Estimates, from a fitted model

# ML-estimated formation enthalpy [eV/atom]; ML-estimated volume per atom [Å³ per atom]
Bi5 Pb3 is -0.05 32
In2 Na1 Re1 S7 is -0.67 23
CuSnGe2 is 0.03 20
O4 Rb4 Si1 is -2.29 20
BiS0.22Se0.78I is -0.36 32
Y2Zn3P2S11 is -1.15 21
LaC0.564N0.376 is -0.88 21
P2CO is -0.27 19.3
Li3KS2 is -1.49 18.9
RbGe8 is -0.05 23
Cu4 Mo1 is 0.14 12.5
SiAl2 is 0.00 18.1
Ge4 Yb3 is -0.73 22
Bi1 Cl1 O4 is -0.47 15.1
Nd6 O1 is -0.86 29
Sb1 Zr1 is -0.90 24